Calculated results with some random noise added

## HfZrO4 in Pc, Al_Zr-Si_Hf complex, an ordered alloy
approximate HSE06 results
remark: some electrons of Al_Zr–Si_Hf(-2) may be the host's own
binding energy (attraction positive) for Al_Zr(-1) + Si_Hf(-1) → Al_Zr–Si_Hf(-2): 0.13 eV

## bulk 2H-WSe2, complex of the O-on-Se substitution and Mo substituting for W at nearest-neighbour separation
approximate HSE06 results
neutral-state association energy: -0.31 eV

## rhombohedral LaAlO3, Hf replacing an Al atom paired with N on the O site
approximate HSE06 results
remark: Hf_Al–N_O(+4) has rearranged away from the named sites; Hf_Al–N_O(+4) may not be converged
association energy for Hf_Al(+1) + N_O(+3) → Hf_Al–N_O(+4): -0.69 eV

## wurtzite GaN, complex of Sn substituting for Ga and a N interstitial
approximate HSE06 results
energy lowering upon pairing, Sn_Ga(+1) + N_i(0) → Sn_Ga–N_i(+1): -0.23 eV

## molybdenite (MoS2) in P63/mmc, complex of a F atom occupying a S site and substitutional Re on the Mo sublattice
approximate HSE06 results
remark: the donor level of Re_Mo is probably too deep
neutral complex dissociation energy: 0.39 eV

## wurtzite AlN, one Mg atom in place of a host Al atom and the Li_Al substitutional defect side by side
approximate HSE06 results
binding energy (positive if they attract) (Li_Al(0) + Mg_Al(0) → Li_Al–Mg_Al(0)): 1.04 eV

## 4H-SiC, Ga-on-Si substitution and Ga occupying one Si site on neighbouring sites
approximate HSE06 results
pair binding energy at total charge 0: 0.53 eV

## diamond, As_C-P_C complex
approximate HSE06 results
remark: As_C–P_C(-1) has rearranged away from the named sites; the host may rearrange around As_C–P_C(-1)
pair binding energy (As_C(0) + P_C(0) + e⁻ → As_C–P_C(-1)): 2.98 eV

## diamond cubic Si, Zn at a site normally held by Si paired with Zn at a site normally held by Si at nearest-neighbour distance
approximate HSE06 results
charge-conserving binding energy for Zn_Si(-1) + Zn_Si(-1) → Zn_Si–Zn_Si(-2): 1.63 eV

## polar orthorhombic HfO2, nearest-neighbour pair of one N atom in place of a host O atom and N occupying one O site
approximate HSE06 results
remark: N_O–N_O(+4) may not be converged; the host may rearrange around N_O(+7); N_O(+7) may not be converged
Fermi-level-dependent binding energy at the host's own trapped hole's level: -3.13 eV

## monoclinic ZrO2 in P21/c, nearest-neighbor pair of a vacant Zr site and Cl substituting for O
approximate HSE06 results
remark: Cl_O–v_Zr can rearrange into a lower defect; the host may rearrange around v_Zr(-2); v_Zr can rearrange into a lower defect
stabilization energy of the pair in Cl_O(+1) + v_Zr(-2) → Cl_O–v_Zr(-1): 2.81 eV

## BN in F-43m, Be_B substitutional defect with interstitial H as its nearest neighbour
approximate HSE06 results
binding energy for E_F pinned at mid-gap: 1.65 eV

## α-Al2O3, substitutional Hf on the Al site directly beside substitutional Hf on the Al site
approximate HSE06 results
reaction energy gain for Hf_Al(-1) + Hf_Al(0) → Hf_Al–Hf_Al(-1): 1.95 eV

## α-quartz SiO2, S on the O site paired with Sn replacing a Si atom
approximate HSE06 results
energy lowering upon pairing, S_O(+1) + Sn_Si(0) → S_O–Sn_Si(+1): 1.07 eV

## wurtzite ZnO in P63mc, substitutional N on the O site and a vacancy left by a missing O atom on neighbouring sites
approximate HSE06 results
binding energy in the neutral charge state: 0.83 eV

## zinc-blende GaAs, Se substituting for As beside a S_As substitution
approximate HSE06 results
binding energy of the +2 complex: -0.02 eV

## bixbyite In2O3, Ti substituting for In beside a Ge_In substitution
approximate HSE06 results
complex binding energy with E_F at the host's own trapped hole's level: -0.15 eV

## rutile GeO2, complex of a germanium vacancy and a missing oxygen atom
approximate HSE06 results
remark: the host may rearrange around v_Ge–v_O(+1); v_Ge–v_O can rearrange into a lower defect; the host may rearrange around v_Ge(-1); v_Ge can rearrange into a lower defect
complex binding energy, v_Ge(-1) + v_O(+2) → v_Ge–v_O(+1): 2.97 eV

## β-Ga2O3, nearest-neighbor pair of a Zn_Ga substitution and Fe on the Ga site
approximate HSE06 results
binding energy for E_F pinned at the host's own trapped hole's level: 0.09 eV

## crystalline InGaZnO4, with Ga and Zn ordered in rows, V_In-V_O complex
approximate HSE06 results
complex binding energy, v_In(-3) + v_O(+2) → v_In–v_O(-1): 2.56 eV

## SiGe, ordered as zinc blende (the real alloy is random), substitutional P on the Si site and a single Si vacancy side by side
approximate HSE06 results
remark: P_Si–v_Si can rearrange into a lower defect; P_Si(+1) can rearrange into a lower defect
neutral complex dissociation energy: 0.61 eV